Surrogate-model predictions

| compound | method | work of separation per unit area [J/m^2] |
|---|---|---|
| Rh(111)/PdTe(10-10) junction | ML-predicted r2SCAN+rVV10 | 2.4 |